largely disordered HfNi on an a-ZrO2 substrate, interfacial oxygen 2 nm⁻² | ML-r²SCAN (remark: a learned potential made the glass) | unrelaxed work of separation: 4.58 J/m²
crystalline Nb3WC4 on amorphous Al2O3 with 4.5 O/nm² between them | ML-r²SCAN (remark: a learned potential made the glass) | unrelaxed work of separation: 2.15 J/m²
PtZn on an a-HfSiO4 substrate | ML-r²SCAN (remark: a learned potential made the glass) | unrelaxed work of separation: 0.81 J/m²
Cd3Y on amorphous ZrO2 | ML-r²SCAN (remark: a learned potential made the glass) | unrelaxed work of separation: 2.19 J/m²
LuAl on an a-HfO2 substrate | ML-r²SCAN (remark: a learned potential made the glass) | unrelaxed work of separation: 3.38 J/m²
Ir3Al on an a-Al2O3 substrate | ML-r²SCAN (remark: a learned potential made the glass) | unrelaxed work of separation: 2.04 J/m²
crystalline Ta3Al on an a-Al2O3 substrate, interfacial oxygen 7 nm⁻² | ML-r²SCAN (remark: a learned potential made the glass) | unrelaxed work of separation: 1.87 J/m²
crystalline MoScN2 on an a-Al2O3 substrate | ML-r²SCAN (remark: a learned potential made the glass) | unrelaxed work of separation: 1.46 J/m²
crystalline NbZrN2 on an a-Al2O3 substrate | ML-r²SCAN (remark: a learned potential made the glass) | unrelaxed work of separation: 1.16 J/m²
HfMg on an a-ZrO2 substrate | ML-r²SCAN (remark: a learned potential made the glass) | unrelaxed work of separation: 2.66 J/m²
largely disordered Al3Ni on an a-ZrO2 substrate, interfacial oxygen 2 nm⁻² | ML-r²SCAN (remark: a learned potential made the glass) | unrelaxed work of separation: 2.87 J/m²
MgSi on an a-ZrO2 substrate | ML-r²SCAN (remark: a learned potential made the glass) | unrelaxed work of separation: 2.38 J/m²
Os3Sr on an a-Al2O3 substrate | ML-r²SCAN (remark: a learned potential made the glass) | unrelaxed work of separation: 1.76 J/m²
largely disordered La3Ni on amorphous HfSiO4 | ML-r²SCAN (remark: a learned potential made the glass) | unrelaxed work of separation: 3.13 J/m²
crystalline V3MoN4 on an a-HfSiO4 substrate | ML-r²SCAN (remark: a learned potential made the glass) | unrelaxed work of separation: 1.01 J/m²
Re3Ir on an a-HfO2 substrate | ML-r²SCAN (remark: a learned potential made the glass) | unrelaxed work of separation: 2.50 J/m²
TiZr on an a-HfO2 substrate, interfacial oxygen 7 nm⁻² | ML-r²SCAN (remark: a learned potential made the glass) | unrelaxed work of separation: 3.39 J/m²
crystalline Ti3ZrN4 on an a-HfO2 substrate | ML-r²SCAN (remark: a learned potential made the glass) | unrelaxed work of separation: 1.89 J/m²
AuY on an a-Al2O3 substrate | ML-r²SCAN (remark: a learned potential made the glass) | unrelaxed work of separation: 2.64 J/m²
AuMg on an a-Al2O3 substrate | ML-r²SCAN (remark: a learned potential made the glass) | unrelaxed work of separation: 1.65 J/m²
crystalline Mo3VC4 on an a-HfO2 substrate | ML-r²SCAN (remark: a learned potential made the glass) | unrelaxed work of separation: 1.27 J/m²
LaTi on an a-Al2O3 substrate, interfacial oxygen 7 nm⁻² | ML-r²SCAN (remark: a learned potential made the glass) | unrelaxed work of separation: 2.63 J/m²
largely disordered Zr3Cr on an a-HfO2 substrate | ML-r²SCAN (remark: a learned potential made the glass) | unrelaxed work of separation: 3.93 J/m²
Sb3Ta on an a-Al2O3 substrate, interfacial oxygen 2 nm⁻² | ML-r²SCAN (remark: a learned potential made the glass) | unrelaxed work of separation: 1.03 J/m²
Sc3Nb on an a-HfO2 substrate, interfacial oxygen 7 nm⁻² | ML-r²SCAN (remark: a learned potential made the glass) | unrelaxed work of separation: 3.47 J/m²
TiSc on an a-HfO2 substrate | ML-r²SCAN (remark: a learned potential made the glass) | unrelaxed work of separation: 4.31 J/m²
Al3Ca on an a-HfO2 substrate | ML-r²SCAN (remark: a learned potential made the glass) | unrelaxed work of separation: 2.07 J/m²
Zn3V on an a-ZrO2 substrate, interfacial oxygen 2 nm⁻² | ML-r²SCAN (remark: a learned potential made the glass) | unrelaxed work of separation: 2.04 J/m²
CdGa on an a-HfO2 substrate, interfacial oxygen 2 nm⁻² | ML-r²SCAN (remark: a learned potential made the glass) | unrelaxed work of separation: 1.92 J/m²
Pt3Hf on an a-Al2O3 substrate | ML-r²SCAN (remark: a learned potential made the glass) | unrelaxed work of separation: 1.68 J/m²
Pt3Ta on an a-HfSiO4 substrate | ML-r²SCAN (remark: a learned potential made the glass) | unrelaxed work of separation: 1.09 J/m²
crystalline Ti3MgN4 on an a-HfSiO4 substrate | ML-r²SCAN (remark: a learned potential made the glass) | unrelaxed work of separation: 1.05 J/m²